Values estimated by a neural network for known or invented materials (not simulated directly)

crystal, symmetry, method, shear modulus G [GPa]
Al₂BP₃, #150, ML-r2SCAN+rVV10, 56
Ge₅GaP, #123, ML-DFT (r2SCAN), 46.8